tetragonal Nb₂N (105) (I4₁/amd) by ML-r2SCAN => vacuum work function 3.29 eV
monoclinic Pd₃SiO₈ (P2₁/c) by ML-r2SCAN => mean κ_lat at 300 K with no phonon–isotope scattering (r2SCAN phonon BTE) 29.4 W/(m·K)
Mg(101̄0) contact to single-layer GaS by ML-r2SCAN+rVV10 with HSE06 band edges (remark: this method failed a lab check) => electron Schottky barrier 0.35 eV
film of largely disordered AlIr on a-HfO₂, with 4.5 O/nm² at the interface by ML-r2SCAN (remark: a learned potential made the glass) => ideal work of separation with unrelaxed surfaces 4.20 J/m2
tetragonal W₅Si₃(110)/hexagonal Nd(0001) stack by ML-r2SCAN+rVV10 (remark: this method failed a lab check) => work of separation (WoS) 3.29 J/m2
RbInAs4 (C2) by ML-r2SCAN+rVV10 => shear modulus 12.8 GPa
orthorhombic Mg₂CoSn₂ (Cmmm) by ML-r2SCAN => ΔHf -0.01 eV atom⁻¹
Na2LiLaPb2Br9Cl (P-1) by ML-r2SCAN+rVV10 => effective mass of holes 2.01 m_0